Within ML-r2SCAN+D4, the (11-1) surface of Zr2O5At2 (C2/c) is found to have an ionization potential of 5.3 eV.

orthorhombic TmSc3O6 (Ibca) was studied in ML-r2SCAN, where its static relative permittivity equals 16.

Within ML-r2SCAN+rVV10, PbS(111) [Fm-3m] covered by V6C5(0001) [P3112] (remark: this method failed a lab check) is found to have an ideal work of separation of 1.0 J m⁻².

Mg2Sn(111) [Fm-3m] with a Pt(110) [Fm-3m] overlayer was studied in ML-r2SCAN+rVV10 with HSE06 band edges (remark: this method failed a lab check), where its n-type SBH equals 0.1 eV.